{"formula": "amorphous Ge–As–Te (5 at.% Ge, 51 at.% As and 44 at.% Te)", "xc": "ML-HSE06 hybrid DFT", "remark": "a learned potential made the glass", "predicted gap without tail states [eV]": 1.41}
{"formula": "bcc Li(111) grown on orthorhombic Mo2C(101)", "xc": "ML-r2SCAN+rVV10", "remark": "this method failed a lab check", "work of separation [J/m²]": 2.64}
{"formula": "amorphous Ta49Mg39Sc12 oxide", "xc": "ML-r2SCAN meta-GGA", "remark": "a learned potential made the glass", "predicted gap with tail states [eV]": 3.87}
{"formula": "Ca1 La1 O4", "sg": "Pbcn, orthorhombic", "xc": "ML-r2SCAN meta-GGA", "mean electron effective mass [m_e]": 6.1}
{"formula": "ZnSi2O5", "sg": "P21", "xc": "ML-r2SCAN meta-GGA", "remark": "without LO-TO splitting", "highest zone-center phonon frequency [cm-1]": 1176}
{"formula": "Zn8PtTe7", "sg": "F-43m", "case": "Al on Te's site", "xc": "ML-HSE06 hybrid DFT", "remark": "further charges may be stable", "transition level above valence band (0/-1) [eV]": 0.60}
{"formula": "La2PCl2 in bilayer form", "xc": "ML-r2SCAN+rVV10", "remark": "this method failed a lab check", "work of separation [J/m²]": 0.212}
{"formula": "MoNi3 on top of 4H-SiC(000-1)", "xc": "ML-r2SCAN with HSE06 band edges", "remark": "this method failed a lab check", "electron barrier [eV]": 1.38}
{"formula": "CaPm31N31S", "sg": "P-1", "xc": "ML-r2SCAN meta-GGA", "shear modulus [GPa]": 96}
{"formula": "TiSbO3(AsO4)", "sg": "P21", "xc": "ML-r2SCAN+rVV10", "mean electron effective mass [m_e]": 1.54}
{"formula": "CdTe", "sg": "Fm-3m", "case": "Cd and Te on each other's sites, charge: 0", "xc": "ML-r2SCAN+rVV10", "energy to exchange two nearby atoms [eV]": 2.23}
{"formula": "In0.875Al0.125As/In0.75Ga0.25As, coherently strained to (110)-oriented GaAs", "xc": "ML-HSE06+SOC", "remark": "this method failed a lab check", "electron barrier from the first layer into the second [eV]": -0.05}
{"formula": "amorphous SiO2/HfO2 with an oxide layer of 50% Be and 50% Li", "xc": "ML-r2SCAN meta-GGA", "remark": "a learned potential made the glass; this method failed a lab check; the HfO2 is largely crystalline", "threshold shift [V]": -0.450}
{"formula": "Bi2TiF11", "sg": "Ibam", "xc": "ML-HSE06 hybrid DFT", "predicted band gap [eV]": 0.00}
{"formula": "tetragonal InGaP2(001) [zincblende (100)] with an antifluorite Rh2P(100) overlayer", "xc": "ML-r2SCAN+rVV10 with HSE06 band edges", "remark": "this method failed a lab check", "electron barrier [eV]": 0.87}
{"formula": "pyrite-type PdSb2(100) grown on cubic ZnS(110), fit 2", "xc": "ML-r2SCAN+rVV10", "remark": "this method failed a lab check", "work of separation [J/m²]": 0.39}
{"formula": "amorphous SiO2/HfO2 with an oxide layer of 75% Zr and 25% Tb", "xc": "ML-r2SCAN meta-GGA", "remark": "a learned potential made the glass; this method failed a lab check; the HfO2 is largely crystalline", "threshold shift [V]": -0.163}
{"formula": "Tl2Cr3O12", "sg": "Pbcn", "case": "(210) surface", "xc": "ML-r2SCAN meta-GGA", "surface energy [J/m2]": 0.33}
{"formula": "Ba1 Sc1", "sg": "Pnma, orthorhombic", "xc": "ML-r2SCAN meta-GGA", "shear modulus [GPa]": 9.6}
{"formula": "ZnZrO3", "sg": "R-3", "case": "(0001) surface", "xc": "ML-RPBE", "adsorption energy of O by RPBE [eV]": 3.61}
{"formula": "Ca1 Pd1 Rh1 Y1", "sg": "P4mm, tetragonal", "xc": "ML-r2SCAN meta-GGA", "plasma frequency [eV]": 3.19}
{"formula": "amorphous SiSrAlOx (Si:Sr:Al = 49:41:10)", "xc": "an ML model of a learned potential", "density [g/cm³]": 3.36}
{"formula": "Mn1 N1 Zr3", "sg": "Pm-3m, cubic", "xc": "ML-r2SCAN meta-GGA", "bulk modulus [GPa]": 132}
{"formula": "Ag1 Bi1 Se2", "sg": "R-3m, rhombohedral", "case": "Pb-for-Bi substitution (Pb_Bi), growth conditions giving the lowest defect formation energy", "xc": "ML-r2SCAN with HSE06 band edges", "remark": "further charges may be stable", "formation energy with Fermi level in mid gap [eV]": -0.02}
{"formula": "Ba1 O12 Rb2 Sb4", "sg": "P-1, triclinic", "xc": "ML-r2SCAN+rVV10", "bulk modulus [GPa]": 71}
{"formula": "Ni5 Sn1 Te2", "sg": "C2/m, monoclinic", "xc": "ML-r2SCAN meta-GGA", "phonon-limited resistivity at 300 K [μΩ cm]": 33.6}
{"formula": "monolayer Sb2Te3/Mo(110) interface", "xc": "ML-r2SCAN+rVV10 with HSE06 band edges", "remark": "this method failed a lab check", "electron barrier [eV]": -0.27}
{"formula": "CaCl2O4 in bilayer form", "xc": "ML-r2SCAN+rVV10", "remark": "this method failed a lab check", "work of separation [J/m²]": 0.309}
{"formula": "amorphous N66Si34 at 2.895 g/cm³", "xc": "ML-r2SCAN+rVV10", "remark": "a learned potential made the glass", "Young's modulus [GPa]": 255}
{"formula": "amorphous Fe81Zr7Rh12", "xc": "ML-r2SCAN meta-GGA", "remark": "a learned potential made the glass", "formation energy [eV/atom]": 0.05}
{"formula": "In0.6875Al0.3125As0.9375Sb0.0625/In0.3125Ga0.6875As, coherently strained to (001)-oriented InP", "xc": "ML-HSE06+SOC", "remark": "this method failed a lab check", "electron barrier from the first layer into the second [eV]": -0.21}
{"formula": "Ge4 Pt3 Sc2 Zn1", "sg": "I4/mmm, tetragonal", "xc": "ML-r2SCAN meta-GGA", "bulk modulus [GPa]": 133}